# Properties predicted by machine learning (not simulated directly)

[ML-DFT (r2SCAN)] Mg4HgO5 in R3m, neutral Mg vacancy, Mg-rich: formation energy of the unrelaxed defect = 10 eV
[ML-DFT (r2SCAN)] Ta3InSi2C in P4/mbm, #127, neutral Si vacancy defect (Vac_Si), Si-rich limit: formation energy of the unrelaxed defect = 1.6 eV
[ML-DFT (r2SCAN)] MgAl2 in P6/mmm, #191, neutral Al vacancy defect (Vac_Al), Al-rich limit: formation energy of the unrelaxed defect = 0.8 eV
[ML-r²SCAN+rVV10] Sb2W2O11 in R-3m, neutral O vacancy, O-rich: formation energy of the unrelaxed defect = 4.0 eV